Estimates for ideal, clean interfaces

B1 KF(100)/orthorhombic SrHfO3(010) / estimated r²SCAN+rVV10 / W_sep: 0.85 J/m2
L12 VRh3(100)/cubic Nb3Pt(100) / estimated r²SCAN+rVV10 / W_sep: 5.46 J/m2
Ni(001) coating on TaN-terminated ε-TaN-structured TaN(11−21) / estimated r²SCAN+rVV10 (remark: this method has passed no lab check, and failed one on pairs that react) / W_sep: 3.47 J/m2
monoclinic HfTe3(001)/simple cubic Po(100) / estimated r²SCAN+rVV10 / W_sep: 0.53 J/m2
hexagonal NiSb(10-10)/tetragonal Zr2Ni(101) / estimated r²SCAN+rVV10 / W_sep: 2.63 J/m2
Pm-3m TiIr3(100) on Cmcm BaZnOS(010) / estimated r²SCAN+rVV10 (remark: this method failed a lab check: work of separation) / W_sep: 1.48 J/m2
B2 TmTl(110)/orthorhombic CaAg(001) / estimated r²SCAN+rVV10 / W_sep: 1.56 J/m2
cubic Ir(110)/rhombohedral TlBiTe2(10-14) / estimated r²SCAN+rVV10 (remark: this method failed a lab check: work of separation) / W_sep: 2.64 J/m2
Fm-3m Li2Se(111) on I-42d AgAlTe2(110) / estimated r²SCAN+rVV10 / W_sep: 0.24 J/m2
P4/nmm TaMoN(001) on Pnnm CaCl2(100) / estimated r²SCAN+rVV10 (remark: this method failed a lab check: work of separation) / W_sep: 0.43 J/m2
hexagonal Hf(10-11)/orthorhombic Cr3C2(001) / estimated r²SCAN+rVV10 / W_sep: 4.65 J/m2
cubic LaPb3(110)/orthorhombic Si2CN4(100) / estimated r²SCAN+rVV10 (remark: this method failed a lab check: work of separation) / W_sep: 1.39 J/m2
In(101) coating on CaCO3(10−14) / estimated r²SCAN+rVV10 (remark: this method failed a lab check: a work of adhesion's change between two substrates) / W_sep: 0.4 J/m2
K(110) coating on Nb2O5(110) / estimated r²SCAN+rVV10 (remark: this method failed a lab check: a work of adhesion's change between two substrates) / W_sep: 1.35 J/m2
Pm-3m LaB6(111) on Pm-3m NdB6(111) / estimated r²SCAN+rVV10 / W_sep: 2.98 J/m2
fcc Cu(111)/α-Ti3AlC2(0001) / estimated r²SCAN+rVV10 / W_sep: 4.2 J/m2
trigonal SiTe2(0001)/tetragonal HfH2(112) / estimated r²SCAN+rVV10 / W_sep: 1.85 J/m2
P63/mmc AuSn(10-11) on P63/mmc Os(0001) / estimated r²SCAN+rVV10 / W_sep: 2.95 J/m2
mullite-type Bi2Al4O9(010)/half-Heusler YNiSb(110) / estimated r²SCAN+rVV10 / W_sep: 0.87 J/m2
W(110) coating on RhSi(110) / estimated r²SCAN+rVV10 (remark: this method has passed no lab check, and failed one on pairs that react) / W_sep: 4.04 J/m2
hexagonal Hf5Si3(10-11)/cubic SrTl(110) / estimated r²SCAN+rVV10 / W_sep: 1.82 J/m2
wolframite-type ZnWO4(110)/calcium ferrite-type SrIn2O4(100) / estimated r²SCAN+rVV10 / W_sep: 2.18 J/m2
hexagonal Tc(0001)/tetragonal CaMoO4(101) / estimated r²SCAN+rVV10 (remark: this method failed a lab check: work of separation) / W_sep: 0.96 J/m2
tetragonal CoGa3(111)/rhombohedral SnSb2Te4(0001) / estimated r²SCAN+rVV10 (remark: this method failed a lab check: work of separation) / W_sep: 0.75 J/m2
trigonal MgAl2C2(0001)/trigonal BaZnO2(0001) / estimated r²SCAN+rVV10 / W_sep: 1.24 J/m2
Cu3Au(111) coating on Ti-terminated Ti3AlC2(0001) / estimated r²SCAN+rVV10 (remark: this method has passed no lab check, and failed one on pairs that react) / W_sep: 4.02 J/m2
cubic LuS(100)/orthorhombic AlGaN2(010) [wurtzite (10-10)] / estimated r²SCAN+rVV10 (remark: this method failed a lab check: work of separation) / W_sep: 1.73 J/m2
Pm-3m ScRh3(100) on P-3m1 Mg3Sb2(0001) / estimated r²SCAN+rVV10 (remark: this method failed a lab check: work of separation) / W_sep: 2.95 J/m2
Pm-3n Mo3Si(100) on P4/nmm LiOH(001) / estimated r²SCAN+rVV10 (remark: this method failed a lab check: work of separation) / W_sep: 0.89 J/m2
Pm-3m YPd3(100) on P-3m1 AgScSe2(10-10) / estimated r²SCAN+rVV10 (remark: this method failed a lab check: work of separation) / W_sep: 1.76 J/m2
F-43m GaP(100) on I-42d ZnGeAs2(100) / estimated r²SCAN+rVV10 / W_sep: 2.46 J/m2
C11b TaNi2(110)/hexagonal Hf5Ge3(10-11) / estimated r²SCAN+rVV10 / W_sep: 3.71 J/m2